Approximate values: calculated results with some random noise added.

The approximate r2SCAN+rVV10 with HSE06 band edges result for the valence band discontinuity ΔE_v (positive if higher in BaGeO3) of orthorhombic BaGeO3(001) on rock-salt MgO(100) is -1.89 eV.
Result for crystalline Ti3AlN4/a-ZrO2, with 7 interfacial O atoms per nm² (remark: a learned potential made the glass), approximate r²SCAN level, unrelaxed work of separation: 5.22 J/m².
Entry for monolayer PtSe2 on IrO2(110): approximate r2SCAN+rVV10 unrelaxed work of separation W_sep = about 0.9 J/m².
The valence band discontinuity ΔE_v (positive if higher in SrSnO3) obtained with approximate dielectric-dependent hybrid + spin-orbit coupling for the SrSnO3/Sr0.5Ba0.5ZrO3 interface grown on Ba0.5Sr0.5ZrO3(001) is -0.2 eV.
